## Pm-3m Ni3Si(110) on Pnma Ca3AsN(100)
ML-r²SCAN+rVV10 results
remark: this method failed a lab check
work of separation: 2.36 J/m²

## Ga₂O₃ (100) [C2/m] covered by NbIr₃ (110) [Pm3̄m]
ML-r²SCAN+rVV10 results
remark: this method failed a lab check
work of separation: 1.78 J/m²

## TaC (100) [Fm3̄m] covered by Co₂MnGa (110) [Fm3̄m]
ML-r²SCAN+rVV10 results
remark: this method failed a lab check
work of separation: 2.98 J/m²

## MoC (101̄0) [P6̄m2] covered by Lu₂Ti₂O₇ (110) [Fd3̄m]
ML-r²SCAN+rVV10 results
remark: this method failed a lab check
work of separation: 1.16 J/m²

## BaSnO₃ (110) [Pm3̄m] covered by TaSb₂ (101̄) [C2/m]
ML-r²SCAN+rVV10 results
remark: this method failed a lab check
work of separation: 0.93 J/m²

## R-3m SrZrN2(10-14) on Pm-3n V3Ge(111)
ML-r²SCAN+rVV10 results
remark: this method failed a lab check
work of separation: 2.60 J/m²

## SrIn₂P₂ (0001) [P6₃/mmc] covered by Li₂Se (110) [Fm3̄m]
ML-r²SCAN+rVV10 results
remark: this method failed a lab check
work of separation: 0.85 J/m²

## CuGaS₂ (101) [I4̄2d] covered by NbN (100) [Fm3̄m], fit 2
ML-r²SCAN+rVV10 results
remark: this method failed a lab check
work of separation: 1.08 J/m²

## Ga₂Te₅ (100) [I4/m] covered by LuPd (110) [Pm3̄m]
ML-r²SCAN+rVV10 results
remark: this method failed a lab check
work of separation: 1.57 J/m²

## BiGaO₃ (010) [Pcca] covered by MgAs₄ (100) [P4₁2₁2]
ML-r²SCAN+rVV10 results
remark: this method failed a lab check
work of separation: 0.68 J/m²

## Ir (110) [Fm3̄m] covered by YSF (0001) [P6₃/mmc]
ML-r²SCAN+rVV10 results
remark: this method failed a lab check
work of separation: 1.32 J/m²

## Ba₃P₄ (110) [Fdd2] covered by Ru (101̄0) [P6₃/mmc]
ML-r²SCAN+rVV10 results
remark: this method failed a lab check
work of separation: 2.62 J/m²

## LiNbO₃ (112̄0) [R3c] covered by Sr₂In₂O₅ (100) [Ima2]
ML-r²SCAN+rVV10 results
remark: this method failed a lab check
work of separation: 1.95 J/m²

## CdSe (101̄0) [P6₃mc] covered by BaCl₂ (001) [Pnma]
ML-r²SCAN+rVV10 results
remark: this method failed a lab check
work of separation: 0.39 J/m²

## Bi₂GeTe₄ (0001) [R3̄m] covered by Mo (110) [Im3̄m]
ML-r²SCAN+rVV10 results
remark: this method failed a lab check
work of separation: 1.90 J/m²

## NbB₂ (101̄1) [P6/mmm] covered by TiO₂ (101) [P4₂/mnm]
ML-r²SCAN+rVV10 results
remark: this method failed a lab check
work of separation: 1.71 J/m²

## Al₅C₃N (0001) [P6₃/mmc] covered by Sr₂ZnN₂ (001) [I4/mmm]
ML-r²SCAN+rVV10 results
remark: this method failed a lab check
work of separation: 1.11 J/m²

## CuMnAs (001) [P4/nmm] covered by Ho (101̄0) [P6₃/mmc]
ML-r²SCAN+rVV10 results
remark: this method failed a lab check
work of separation: 3.36 J/m²

## SrMg (100) [Pm3̄m] covered by Ir₃Si (001) [I4/mcm]
ML-r²SCAN+rVV10 results
remark: this method failed a lab check
work of separation: 3.64 J/m²

## Cu (110) [Fm3̄m] covered by TiAl₃ (112) [I4/mmm], fit 3
ML-r²SCAN+rVV10 results
remark: this method failed a lab check
work of separation: 3.17 J/m²

## I41/amd Sn(110) on Pm-3m KTaO3(110), fit 2
ML-r²SCAN+rVV10 results
remark: this method failed a lab check
work of separation: 0.62 J/m²

## Pm (0001) [P6₃/mmc] covered by In (110) [I4/mmm]
ML-r²SCAN+rVV10 results
remark: this method failed a lab check
work of separation: 2.18 J/m²

## AgInS₂ (103) [I4̄2d] covered by Cu₃NbSe₄ (110) [P4̄3m], fit 2
ML-r²SCAN+rVV10 results
remark: this method failed a lab check
work of separation: 0.83 J/m²

## ScN (100) [Fm3̄m] covered by Si₂N₂O (110) [Cmc2₁]
ML-r²SCAN+rVV10 results
remark: this method failed a lab check
work of separation: 1.93 J/m²